Q: What does ML-DFT-r2SCAN give for CaY15S24 [C2]?
A: The vm is 3.14 km s⁻¹.

Task: estimate the ML-DFT-r2SCAN result for Al4CrSb3 [P4/mmm].
Answer: ρλ figure of merit along the worst transport axis 80 ×10⁻¹⁶ Ω m²

Task: estimate the ML-DFT-r2SCAN result for Ra6CaZr(BiO3)6 [R-3].
Answer: mean longitudinal optical phonon energy 45.5 meV

Q: What does ML-r2SCAN+rVV10 with HSE06 band edges give for an In_Cr center in ZnAlCrS4 (zinc aluminum chromium sulfide) [#91] (at the defect's most favorable μ limit) (remark: further charges may be stable)?
A: The E_f(q = -1, EF = E_VBM) is 2.80 eV.

Q: What does ML-DFT-r2SCAN give for Zn6Ga10Si9N26 [P3]?
A: The cell volume per atom is 10.7 Å3/atom.

Task: estimate the ML-DFT-r2SCAN result for ScPt5P (scandium platinum phosphide) [#123].
Answer: ε″ (interband, 1 eV) 19.9

Q: What does ML-r2SCAN+U and HSE06 give for Nb4VO12 [P1]?
A: The optical birefringence is 0.115.

Q: What does ML-DFT-r2SCAN give for Ca8Pd7Ag intermetallic [#36]?
A: The 12 component of the elastic stiffness tensor in Voigt notation is 39 GPa.

Q: What does ML-r2SCAN+rVV10 shifted to the HSE06 gap give for NaSbSeS [#160]?
A: The ordinary refractive index at 589 nm is 4.51.

Task: estimate the ML-r2SCAN+rVV10 result for Cs14Ca7Mg7Ag3Br44Cl [#9].
Answer: calculated density 4.04 g/cm3

Task: estimate the ML-r2SCAN+U result for TlCdInI6 (thallium cadmium indium iodide) [#15].
Answer: calculated density 5.10 g/cm3

Task: estimate the ML-r2SCAN shifted to the HSE06 gap result for Gd2GeO4(SiO3) [P-1].
Answer: predicted optical absorption onset relative to Eg 0.183 eV

Task: estimate the ML-r2SCAN and r2SCAN+rVV10 result for KTmSe2 [R-3m].
Answer: αe 14.9 Å³ per formula unit

Task: estimate the ML-DFT-r2SCAN result for PdIr3In3Sn3 intermetallic [#15].
Answer: reflectance (λ = 450 nm) 43.4 %

Q: What does ML-DFT-r2SCAN give for ZnIn7Fe4 intermetallic [#87]?
A: The universal elastic anisotropy index is 0.42.

Q: What does ML-r2SCAN+SOC give for CsLiCdV2O7 [#4]?
A: The CB spin splitting is 0.7 meV.